# Values estimated by a neural network (not simulated directly)

At the ML model of a dielectric-dependent hybrid + spin-orbit coupling level, the SrZrO3–PbZr0.75Hf0.25O3 heterointerface grown on KTaO3(001) (remark: this method failed a lab check) shows a conduction-band edge of PbZr0.75Hf0.25O3 above that of SrZrO3 of -1.62 eV.

According to ML-r²SCAN+rVV10 on a learned potential's paths, vacancy-mediated Bi self-diffusion in orthorhombic bismuth selenide in Pnma (ion charge: 3, path: the easiest) has a diffusion energy barrier of 1.11 eV.

At the ML-r²SCAN+rVV10 level, a-Al0.69Y0.17B0.14O1.072N0.285 (remark: a learned potential made the glass) shows a Young's modulus of elasticity of 139 GPa.

According to ML-HSE06 + spin-orbit coupling, In0.875Ga0.125As/InAs0.375P0.625 on AlAs0.375Sb0.625(110) (remark: this method failed a lab check) has a valence-band edge of In0.875Ga0.125As above that of InAs0.375P0.625 of 0.29 eV.

According to ML-DFT-r2SCAN, orthorhombic MgLiBaO3 in Pcca has a predicted electronic band gap of 1.05 eV.

At the ML-r²SCAN+rVV10 level, monoclinic La6Ge2PN in P2_1/c shows a Drude plasma energy ħΩ_p of 1.53 eV.

According to ML-RPBE, a (210) slab of orthorhombic CuTiSi in Pnma has an E_ads(O) from RPBE of -1.44 eV.

At the ML-r²SCAN+U level, BaLa3Mn4O12 in Im-3m shows a formation energy per atom of -2.90 eV atom⁻¹.

At the ML-r²SCAN+rVV10 level, CsTl2I3 in Immm shows a conduction-band effective mass of 0.45 mₑ.

According to ML-DFT-r2SCAN, tetragonal Pd12Zn8Al16La3Ca2 in P-4m2 has an electron-phonon resistivity at 300 K of 26.6 uOhm cm.

According to ML-HSEsol, monoclinic Ag2TeS3 in Cc has an electronic dielectric constant of 7.18.

According to ML-DFT-r2SCAN, Mg2ScCuAg7Pt in C2 has a compression modulus of 101 GPa.

According to ML-DFT-HSE06, a Ga-site vacancy in tetragonal GaMg2AgSe4 in I-42m (remark: further charges may be stable) has a (+/0) charge transition level above the VBM of 0.81 eV.

According to ML-HSE06 + spin-orbit coupling, the GaAs0.0625Sb0.9375–Al0.0625Ga0.9375As0.0625Sb0.9375 heterointerface grown on InP(110) (remark: this method failed a lab check) has a valence-band edge of GaAs0.0625Sb0.9375 above that of Al0.0625Ga0.9375As0.0625Sb0.9375 of 0.03 eV.

At the ML-r²SCAN+rVV10 with HSE06 band edges level, the trigonal BaMg2P2 (10-11)/tetragonal YVO4 (110) interface shows a valence-band edge of BaMg2P2 above that of YVO4 of 3.91 eV.

At the ML-r²SCAN+U level, monoclinic Ra2MnS6H6 in P2_1/c (remark: without LO-TO splitting) shows a highest phonon wavenumber at q = 0 (without LO–TO splitting) of 3012 1/cm.

According to ML-HSE06 + spin-orbit coupling, the In0.25Al0.75P–Al0.5Ga0.5P heterointerface grown on GaAs(001) (remark: this method failed a lab check) has a valence-band edge of In0.25Al0.75P above that of Al0.5Ga0.5P of -0.23 eV.

At the ML-r²SCAN+U+rVV10 level, monoclinic VAl2Br8 in C2/m shows a m_h* of 24.0 mₑ.

At the ML-DFT-r2SCAN level, triclinic Hg7Ti2SrBa9O21 in P1 (remark: without LO-TO splitting) shows a highest phonon wavenumber at q = 0 (without LO–TO splitting) of 747 1/cm.

According to ML-DFT-r2SCAN, orthorhombic La3CS2 in Fddd has a modulus of rigidity of 49 GPa.

According to ML-r²SCAN+rVV10, hexagonal Re (0001) on top of cubic TiC (100) (remark: this method failed a lab check) has a work of separation W_sep of 4.07 J/m^2.

According to ML-r²SCAN+rVV10, orthorhombic BaPd (010) on top of hexagonal MoS2 (0001) (remark: this method failed a lab check) has a work of separation W_sep of 0.78 J/m^2.

At the ML-r²SCAN+rVV10 level, amorphous 62.6Nb2O5·37.4BaO (remark: a learned potential made the glass) shows a formation energy of -3.00 eV atom⁻¹.

According to ML-DFT-r2SCAN, amorphous Si59La34Ca7 oxynitride with 36% N (remark: a learned potential made the glass) has a low-frequency dielectric constant of 14.3.